| Compound | Space group | Functional | Result |
|---|---|---|---|
| SrAl3Ge2 | P-3m1 | ML-r²SCAN | ρ_calc 3.82 g/cm^3 |
| Bi₃Pt₂In₄ | #174 | ML-r²SCAN | C13 55 GPa |